ML estimates for materials that may not exist (not calculations)

We ran ML-DFT-r2SCAN on La₃Al₈Ge₆Pd₂Pt₄Au (space group Pmm2) and found that its imaginary part of the dielectric constant due to interband transitions at 2 eV is 16.4.